Within ML-DFT (r2SCAN), ZrInSbO$_{6}$ (P312) is found to have an estimated E$_{g}$ of 3.18 eV.
Within ML-r2SCAN+U, RbK6Cr3O13 (P-1) is found to have an estimated E$_{g}$ of 1.47 eV.